Machine-learning estimates, not calculations

[surrogate r2SCAN+rVV10] Os (0001) on CaCO3 (10−14) (remark: this method failed a lab check: a work of adhesion's change between two substrates): work of interfacial separation per unit area = 0.9 J m-2
[surrogate r2SCAN+rVV10] MgB2 (10-11)/V6Si5 (010) junction: interface separation energy = 3.1 J m-2
[surrogate r2SCAN+rVV10] cubic ZnS (110)/LaCuOS (001) junction: interface separation energy = 0.8 J m-2
[surrogate r2SCAN+rVV10] Ir (001) on Mo-terminated MoB2 (0001) (remark: this method has passed no lab check, and failed one on pairs that react): work of interfacial separation per unit area = 6.6 J m-2
[surrogate r2SCAN+rVV10] P63/mmc Er(0001) on Pm-3m Ti3InN(111): interface separation energy = 3.4 J m-2
[surrogate r2SCAN+rVV10] LaMg3 (100)/SrCO3 (101) junction (remark: this method failed a lab check: work of separation): interface separation energy = 1 J m-2
[surrogate r2SCAN+rVV10] Ti (0001)/PrN (100) junction (remark: this method failed a lab check: work of separation): interface separation energy = 2.7 J m-2
[surrogate r2SCAN+rVV10] Cu6Sn5 (110)/rock-salt NbN (100) junction: interface separation energy = 1.4 J m-2
[surrogate r2SCAN+rVV10] K (111)/AlP (111)B junction (remark: this method failed a lab check: work of separation): interface separation energy = 1.3 J m-2
[surrogate r2SCAN+rVV10] PaOBr3 (10-1)/KMgF3 (100) junction: interface separation energy = 0.2 J m-2
[surrogate r2SCAN+rVV10] YSi (001)/CuAu (001) junction: interface separation energy = 2.9 J m-2
[surrogate r2SCAN+rVV10] Bi(0001) on TaB(101) (CrB structure) (remark: this method has passed no lab check, and failed one on pairs that react): work of interfacial separation per unit area = 1.5 J m-2